The (112) facet of Cs2Ba2Te3 (space group I4/mmm) was studied in ML-DFT-r2SCAN, where its E_vac − E_VBM equals 3.73 eV.

Within ML-DFT-r2SCAN, the (101) surface of LiInAlTi2N5 (space group P21) is found to have an E_vac − E_VBM of 4.85 eV.